# Estimates from a network trained on simulations for known or invented materials

We ran ML-r2SCAN+rVV10 on bilayer Nb3SeBr7 (remark: this method failed a lab check) and found that its interfacial work of separation is 0.249 J m⁻².

We ran ML-r2SCAN+rVV10 on amorphous magnesium indium germanium oxide (Mg0.53In0.25Ge0.22O1.345) (remark: a learned potential made the glass) and found that its energy of formation ΔEf is -2.30 eV atom⁻¹.

We ran ML-DFT (r2SCAN) on the cesium thallium antimonide Cs3TlSb2 in C2/m and found that its electron effective mass m* is 0.87 m0.

We ran ML-DFT (r2SCAN) on amorphous Se-S-La-Si (19 at.% S, 17 at.% La and 13 at.% Si, balance Se) (remark: a learned potential made the glass) and found that its total dielectric constant (electronic + ionic) is 13.2.